crystal & space group & case & method & remark & (+/0) defect level above the top of the valence band [eV] \\
\hline
CuGaSi2N4 & Pm & N vacancy & ML-r²SCAN with HSE06 band edges & further charges may be stable & 1.64 \\